Within ML-r2SCAN, the aluminum–gallium anti-site defect pair in chalcopyrite GaAlP2 (charge: 0) is found to have a site-exchange energy for two neighboring atoms of 0.0 eV.
Within ML-r2SCAN, the (110) surface plane of ScMo2Al in #99 is found to have a specific surface energy of 2.0 J/m².
Within ML-r2SCAN, the (101) surface plane of Rh2SiAl in #139 is found to have a work function of 4.6 eV.
Within ML-HSE06 + spin-orbit coupling, In0.8125Ga0.1875As/In0.1875Al0.125Ga0.6875Sb on InP(001) (remark: this method failed a lab check) is found to have a conduction band offset Ec(In0.1875Al0.125Ga0.6875Sb) − Ec(In0.8125Ga0.1875As) of 0.9 eV.
the a-ZrO2/crystalline TiHfC2 interface was studied in ML-r2SCAN (remark: a learned potential made the glass), where its unrelaxed work of separation equals 2.0 J/m².
Within ML-r2SCAN, amorphous Zr52Y24Hf24 oxide (remark: a learned potential made the glass) is found to have an εs of 22.
LaPt2/O-terminated diamond(100) was studied in ML-r2SCAN with HSE06 band edges (remark: this method failed a lab check), where its Ec − EF at the interface equals 4.1 eV.
Within an ML model of the study of a defect (r2SCAN, against HSE06's band edges), the point defect Cu_Fr in FrCsThO3 in #12 (remark: further charges may be stable) is found to have a defect formation enthalpy at mid-gap EF under the growth conditions most favourable to the defect of 1.2 eV.